To the reader: each result here is what a machine-learned model estimates the named functional would give, not a calculation or measurement. Some random noise has been added.

The ML-HSE06 hybrid DFT prediction for the interstitial trapping energy (energy before capture minus energy after, neutral charge states throughout) of the defect in Ge made by adding the Nb_i defect to the dopant-decorated vacancy N3V is about 4.1 eV.
What does ML-r2SCAN meta-GGA give for the interface segregation energy (lowest-energy interface site minus semiconductor bulk site) of Ga occupying one Ge site at the Ge (111) face beneath a layer of Sc (remark: an idealized interface)? -0.64 eV.
For a system consisting of a single Fe interstitial at the Zr3Si2 (U3Si2 type)/Ge (110) interface (remark: an idealized interface), the ML-r2SCAN meta-GGA bulk-to-interface transfer energy (dopant energy at the best interface site minus that in the semiconductor) is -2.9 eV.
For the Sb(N)-Li(i) associate in BN (boron nitride) (No. 216), the ML-HSE06 hybrid DFT association energy (energy released on pairing) for neutral defects is about -0.6 eV.
The ML-r2SCAN meta-GGA value of the best-site segregation energy (interface minus semiconductor interior) for Ga on the Ge sublattice sitting between the Ca5Si3 film and the Ge (111) surface (remark: an idealized interface) is about -0.3 eV.
The ML-HSE06 hybrid DFT prediction for the binding energy (positive if they attract) (between neutral defects) of H at an interstitial site paired with Au at an interstitial site (H_i–Au_i) in zircon (ZrSiO4) is about 3.09 eV.
As for the (Naᵢ–Ruᵢ) defect complex in diamond cubic elemental silicon (Fd3̄m), the binding energy Eb for neutral defects (energy cost of separating the pair) with ML-HSE06 hybrid DFT comes out at 1.18 eV.
Note on the defect in Ge made by adding interstitial S to the vacancy-centred Be3V cluster: interstitial binding energy (relative to the existing neutral cluster and a distant neutral interstitial, positive if bound) with ML-HSE06 hybrid DFT is 5.5 eV.
Based on ML-HSE06 hybrid DFT, the binding energy (positive if they attract) (between neutral defects) for a defect pair of a zirconium interstitial and a niobium interstitial in cubic ZnSe is estimated at 1.9 eV.
For a system consisting of a single Pd interstitial added to the vacancy-centred Te3V cluster in Si-I, the ML-HSE06 hybrid DFT attachment energy (one extra neutral interstitial joining a neutral cluster, positive if bound) is 1.5 eV.
Estimated Eb for neutral defects (positive = bound) for the In_Sc-Mg_Sc complex in cubic Sc2O3 (ML-HSE06 hybrid DFT): 0.6 eV.
The value we adopt for the ML-r2SCAN meta-GGA work of separation after relaxation of Pd (111) on delafossite-type PdCoO2 (01-12) with an amount of C equivalent to 0.81 ML trapped beneath the film (remark: not checked against measurements) is 1.5 J/m^2.
Modelling a defect pair of S substituting for O and N in an interstitial position in A-lanthanum oxide with ML-HSE06 hybrid DFT, one finds that the pairing energy for neutral defects (positive means attraction) is 0.03 eV.
[ML-HSE06 hybrid DFT] The binding energy of the complex for neutral pair from neutral constituents (energy released on pairing) for the Si_Al–Tiᵢ pair in zinc-blende aluminium arsenide (F-43m) is 0.2 eV.
For X2 oxyorthosilicate-type Y2SiO5 (001) covered first with B at a dose of 2.1e14 cm^-2 and then with Ni (001) (remark: not checked against measurements), the relaxed work of separation expected from ML-r2SCAN meta-GGA is about 1.02 J/m^2.
[ML-r2SCAN meta-GGA] The bulk-to-interface transfer energy (dopant energy at the best interface site minus that in the semiconductor) for one S atom in an interstitial position where TaGe2 meets Ge (111) (remark: an idealized interface) is -2.9 eV.
If ML-r²SCAN+rVV10 is used for the interface between Cr (110) and fluorite-type CaF2 (111) containing 8.9 atoms/nm² of B (remark: this method failed a lab check: a work of adhesion's change between two substrates), the resulting relaxed work of separation is 0.5 J/m^2.
